Estimates, from a fitted model

Columns: ML-estimated lattice thermal conductivity [W/(m K)]; ML-estimated thermal conductivity [W/(cm K)]; ML-estimated melting point T_m [K]; ML-estimated volume per atom V₀ [Å³]
TeAs2Pt: 4.5 0.0371 1175 21
PbY2Li4Rb2S7: 1.1 0.0088 1343 23
LuNi0.89Co0.11Sb: 3.9 0.0291 1697 20
Mg2YGaTe5: 1.1 0.0103 1239 30
Nb0.81Ni0.95Os0.05Sb: 3.3 0.054 1540 18.1
monoclinic Cr2Y2C3 (C2/m): 15 0.088 2012 13.3
SmAs2S: 3.7 0.0326 1629 21
Nb0.8075In0.0425CoSb: 3.6 0.056 1614 17.7